Estimates, from a fitted model

# ML-estimated band gap [eV]; ML-estimated Debye temperature [K]; ML-estimated Young's modulus [GPa]
ordered FeTe₀.₅S₀.₅: 0.69, 232, 64
Ga₁.₉₆Cu₀.₀₄O₃ (#12): 4.54, 559, 210
CdAl1.92Ga0.08Se4: 3.03, 242, 55
Cs₂HfF₂(SeO₃)₂: 4.90, 228, 47
Ga₃.₈₅Al₀.₁₅SnSe₇: 2.52, 215, 47
HfGeSe4: 1.27, 210, 56
Al0.43Ga0.57As: 1.97, 353, 110
Cl₃In₃O₁₄Sb₆Si: 3.32, 271, 62
Al₀.₈₅In₀.₁₅P: 2.42, 465, 110
GeSb: 0.63, 218, 59
ZnTiN₂: 2.49, 509, 170
CoMg₀.₁₂Cr₁.₈₈O₄: 2.81, 586, 200
CsSn₀.₁₈Ge₀.₈₂Br₃: 2.35, 140, 20
K₃Ga₃Si₇Se₂₀: 2.79, 203, 36
Cu1.85Zn0.66Cd0.132Mg0.308SnS4.1: 1.48, 298, 71
Ag2Ge2Li4S8Sr: 2.70, 292, 52
Li₂Al₂Se₆Si: 3.62, 256, 45
PNaS₂: 2.57, 251, 28
Cd2BrCu2Se5: 1.46, 186, 42
VSeCl: 1.36, 223, 47
Dy₄Sn₃S₁₂: 1.54, 291, 90
SeCoSb: 0.41, 371, 180
Rb2TeBr3Cl3: 2.15, 142, 19
Zn0.98Cd0.02Hg3S2Cl4: 2.57, 146, 28
BaCSeNF: 3.77, 192, 31
RbPr2Cu3S5: 1.89, 274, 75
NdCrTeO₆: 2.88, 453, 170
Eu₃Ag₂Pb₂Se₈: 1.01, 169, 52
SiPbS3: 2.63, 214, 43
Rb₂Be₃SiAs₄: 1.56, 310, 73
Y₄.₅Nd₀.₅Ni₆.₃₃Se₇O₄: 0.73, 263, 100
Co₂HgI₄: 2.15, 111, 21